Values estimated by a neural network (not first-principles results).

Calculations on MgCo on amorphous ZrO2 with 7 O/nm² between them with ML-r2SCAN (remark: a learned potential made the glass) yield a W_sep (unrelaxed) of 3.39 J/m2.
Calculations on largely disordered Pb3Ru in contact with a-HfO2 with ML-r2SCAN (remark: a learned potential made the glass) yield a W_sep (unrelaxed) of 0.31 J/m2.
Calculations on LaRu in contact with a-Al2O3 with ML-r2SCAN (remark: a learned potential made the glass) yield a W_sep (unrelaxed) of 2.24 J/m2.
Calculations on crystalline RuTa on amorphous HfO2 with ML-r2SCAN (remark: a learned potential made the glass) yield a W_sep (unrelaxed) of 3.42 J/m2.